| crystal | symmetry | functional | interband ε2 (1 eV) |
|---|---|---|---|
| LaNiPdY | Amm2 | ML-r²SCAN | 25.3 |
| ScZrGe4 | Fm-3m | ML-r²SCAN | 37.7 |
| Ag5Al2Au12 | Immm | ML-r²SCAN | 36.9 |
| LiPt3Si2 | Imm2 | ML-r²SCAN | 23.1 |
| Ir3Mg8Yb3 | Immm | ML-r²SCAN | 40.7 |
| BaIn6Ir | P4/mmm | ML-r²SCAN | 31.1 |
| Sr3Zn2 | R-3 | ML-r²SCAN | 32.3 |
| Ca2Cu4GeIn3 | P-4m2 | ML-r²SCAN | 36.6 |